Machine-learning estimates, not calculations

crystal	case	theory	result
baddeleyite-type HfO2	P substituting for O as a nearest neighbour of a single Lu atom replacing Hf	estimated HSE06	complex binding energy with E_F at mid-gap -0.26 eV
4H-SiC	B at a Si site paired with Br substituting for C	ML-predicted HSE06	binding energy (positive if they attract) (Fermi level at mid-gap) 2.92 eV